crystal  method  result
orthorhombic Sr₃As₄(010) on tetragonal GeO₂(110)  ML-r2SCAN+rVV10 with HSE06 band edges  VBM of Sr₃As₄ relative to GeO₂ 3.34 eV
trigonal BaMg₂P₂(0001) on orthorhombic GeS(100)  ML-r2SCAN+rVV10 with HSE06 band edges  VBM of BaMg₂P₂ relative to GeS -0.11 eV
Fm-3m NaCl(100) on Pcca BiGaO3(001), fit 3  ML-r2SCAN+rVV10 with HSE06 band edges  VBM of NaCl relative to BiGaO₃ -0.97 eV
orthorhombic Ba₂PdF₆(100) on trigonal MgBe₂N₂(0001)  ML-r2SCAN+rVV10 with HSE06 band edges  VBM of Ba₂PdF₆ relative to MgBe₂N₂ -2.39 eV
monoclinic VS₄(111̄) on cubic Si(100), fit 3  ML-r2SCAN+rVV10 with HSE06 band edges  VBM of VS₄ relative to Si -0.14 eV
Fm-3m RbBr(110) on Fm-3m SnF3(100), fit 2  ML-r2SCAN+rVV10 with HSE06 band edges  VBM of RbBr relative to SnF₃ 0.45 eV
tetragonal GeO₂(100) on orthorhombic Ta₃N₅(110)  ML-r2SCAN+rVV10 with HSE06 band edges  VBM of GeO₂ relative to Ta₃N₅ -2.30 eV
tetragonal Ba₃SiO₅(112) on cubic C(111), fit 2  ML-r2SCAN+rVV10 with HSE06 band edges  VBM of Ba₃SiO₅ relative to C 1.75 eV
rhombohedral CaSnF₆(011̄2) on hexagonal MgTe(101̄0)  ML-r2SCAN+rVV10 with HSE06 band edges  VBM of CaSnF₆ relative to MgTe -5.63 eV
tetragonal ZnSnP₂(110) on rhombohedral La₂GeI₂(0001)  ML-r2SCAN+rVV10 with HSE06 band edges  VBM of ZnSnP₂ relative to La₂GeI₂ -0.23 eV
cubic YN(100) on cubic SnTe(110)  ML-r2SCAN+rVV10 with HSE06 band edges  VBM of YN relative to SnTe -1.12 eV
R-3m B(01-12) on F-43m GaAs(111)B  ML-r2SCAN+rVV10 with HSE06 band edges  VBM of B relative to GaAs 0.02 eV